Within ML-r2SCAN+rVV10 with HSE06 band edges, a Pt (100) contact on BeSiN2 (010) (remark: this method failed a lab check) is found to have an n-type Schottky barrier height of 3.99 eV.
a CoSi2 (111) contact on BaTe2 (112) was studied in ML-r2SCAN+rVV10 with HSE06 band edges (remark: this method failed a lab check), where its n-type Schottky barrier height equals 0.82 eV.